Task: estimate the ML-r²SCAN result for B1 C2 Y2 (I4/mmm, #139).
Answer: intrinsic resistivity at 300 K 28 μΩ-cm

Task: estimate the ML-HSE06 result for GaSbO3 (C2/m).
Answer: high-frequency dielectric constant ε_∞ 4.2